Learned estimates of DFT results for real and hypothetical materials (not calculations).

ML-DFT (r2SCAN) run on CrHf2N2 (I4/mmm) finished: formation energy = -1.45 eV/atom
ML-r2SCAN+rVV10 run on Sc2InAgGeTe7 (Cmcm, orthorhombic) finished: formation energy = -0.65 eV/atom
ML-r2SCAN+U run on KGaSe2 (P-42m) finished: formation energy = -1.08 eV/atom
ML-DFT (r2SCAN) run on SrRh2Al8 (Pbam) finished: formation energy = -0.62 eV/atom
ML-DFT (r2SCAN) run on BaMg2In2 (P4/nmm, tetragonal) finished: formation energy = -0.39 eV/atom
ML-r2SCAN+rVV10 run on La2MnInSe5 (I41md) finished: formation energy = -1.56 eV/atom
ML-r2SCAN+rVV10 run on Rb2PaSnTe4 (P2/m) finished: formation energy = -1.00 eV/atom
ML-r2SCAN+rVV10 run on Tl2Y2HfSe6 (C2/m) finished: formation energy = -1.58 eV/atom